Formula  Symmetry  Case  Theory  Energy to exchange two nearby atoms [eV]
tantalum bismuth oxide (Ta2Bi2O)  P4/nmm, no. 129  Ta–Bi antisite pair, charge: 0  ML-DFT-r2SCAN  3.37
Ag2CdSiS4  Pc, no. 7  Ag–Cd antisite pair, charge: 0  ML-DFT-r2SCAN  0.31
VO(SbO4)  Pnma  Sb and V on each other's sites, charge: 0  ML-DFT-r2SCAN  1.75
MgGe5P  P4/mmm, no. 123  Mg–Ge antisite pair, charge: 0  ML-DFT-r2SCAN  0.83
magnesium manganese silicide (Mg2MnSi)  Fm-3m, no. 225  Mn–Si antisite pair, charge: 0  ML-DFT-r2SCAN  0.97
ZrFe2SiC  Cmcm, no. 63  C–Zr antisite pair, charge: 0  ML-DFT-r2SCAN  7.88
intermetallic GaAgRh  Pmmm, no. 47  Rh–Ag antisite pair, charge: 0  ML-DFT-r2SCAN  0.66
Sr2MnAlO5  Ima2  Al and Mn on each other's sites, charge: 0  ML-r2SCAN+U  1.09
barium copper antimonide (BaCu2Sb2)  P4/nmm, no. 129  Cu–Sb antisite pair, charge: 0  ML-DFT-r2SCAN  1.75
lanthanum tantalum carbide (La3Ta2C5)  R-3m, no. 166  Ta–La antisite pair, charge: 0  ML-DFT-r2SCAN  3.23
tin zirconium selenide (Sn3ZrSe8)  P1, no. 1  Sn–Zr antisite pair, charge: 0  ML-DFT-r2SCAN  0.08
Mg23Mn23Si6Ru6  Pbcn, no. 60  Si–Mn antisite pair, charge: 0  ML-DFT-r2SCAN  0.31